* tetragonal ZnCrO4 (zinc chromium oxide) (P4_12_12, No. 92), vacancy on the chromium sublattice: ML-HSE06 (remark: further charges may be stable) transition level above valence band (0/-1) 2.87 eV
* Y2Al4As2SeS2 (P1): ML-r²SCAN resistivity at 300 K 41.0 μΩ cm
* triclinic Zn2SeS3O12F4 (P1, No. 1), calculated at 300 K: ML-r2SCAN+rVV10 isotopically pure lattice thermal conductivity 1.05 W/(m K)
* ScNiGa2 on GaN(000-1): ML-r²SCAN interface energy 0.44 J/m²
* orthorhombic BaPdS2(110) covered by rhombohedral Y2C(0001): ML-r2SCAN+rVV10 (remark: this method failed a lab check) work of separation 2.78 J/m²
* Ba3Ag in contact with amorphous Al2O3: ML-r²SCAN (remark: a learned potential made the glass) unrelaxed work of separation 2.28 J/m²
* Sr3O2I2 (C2/m), (100) surface: ML-r2SCAN+rVV10 surface energy 0.31 J/m²
* orthorhombic N2H8WO4 (Pnma, No. 62): ML-r2SCAN+rVV10 predicted band gap 4.72 eV
* monoclinic Ni14Ca3Na3Rb6O28 (P2_1/m, No. 11): ML-r2SCAN+U (remark: without LO-TO splitting) top optical phonon 774 cm⁻¹
* triclinic HfZr6Ti2O18 (hafnium zirconium titanium oxide) (P1, No. 1), aluminum-for-zirconium substitution, under the most favorable growth conditions for the defect: ML-r2SCAN with HSE06 band edges (remark: further charges may be stable) formation energy with Fermi level in mid gap 1.05 eV
* Fm-3m LiF(100) on Pmc21 InGaN2(110) [wurtzite (10-10)]: ML-r2SCAN+rVV10 with HSE06 band edges valence offset (film less substrate) -4.40 eV
* InxAl1−xP (x = 0.625)/AlAs1−xSbx (x = 0.25), coherently strained to (001)-oriented InP: ML-HSE06+SOC (remark: this method failed a lab check) hole barrier from the first layer into the second -0.37 eV